Machine-learning estimates, not calculations

Q: What does ML-predicted HSE06 give for a nearest-neighbor pair of an extra, interstitial Na atom and Ge replacing an Al atom in wurtzite AlN?
A: The E_B (neutral) is 2.42 eV.